Estimated by a model fitted to DFT

formula	theory	remark	work of separation [J/m²]
orthorhombic Cs2S3(010) deposited on cubic Si(110)	estimated r2SCAN+rVV10	-	0.5
cubic V3Sn(111) deposited on cubic NiMnSb(111)	estimated r2SCAN+rVV10	-	3.89
orthorhombic CaAg(111) deposited on hexagonal TiB2(10-12)	estimated r2SCAN+rVV10	-	2.38
hexagonal Hf3Al3C5(0001) deposited on cubic BAs(111)B	estimated r2SCAN+rVV10	this method failed a lab check: work of separation	3.04